Compound & Symmetry & System & Method & Remark & Result \\
\hline
BiCrTe₃ & R3c & - & ML-r2SCAN+rVV10 & - & predicted band gap 0.10 eV \\
W₂Ge₃O₁₂ & C2/c & (110) face & ML-DFT (r2SCAN) & - & ionization energy 8.40 eV \\
K₇CaGd₂B₁₅O₃₀ & R32 & - & ML-DFT (r2SCAN) & - & shear modulus 19.0 GPa \\
La₆Sn₄Ir₇Rh₇ & R-3m & - & ML-DFT (r2SCAN) & - & formation energy -0.71 eV/atom \\
La₃MoS₆ & P2/m & - & ML-r2SCAN+rVV10 & - & bulk modulus 74 GPa \\
monolayer PdS₂ contacted by Au(111) & - & - & ML-r2SCAN+rVV10 with HSE06 band edges & this method failed a lab check & electron barrier 0.59 eV \\
ordered ZnTe₀.₈S₀.₂ & R3m & (11-20) face, from the bulk band edges & ML-r2SCAN+rVV10 & - & ionization energy 5.20 eV \\
Sr₀.₅Ba₀.₅TiO₃/NaSbO₃ heterojunction grown on La₀.₅Bi₀.₅LuO₃(001) & - & - & an ML model of a dielectric-dependent hybrid + spin-orbit coupling & this method failed a lab check & hole barrier from the first layer into the second 0.78 eV \\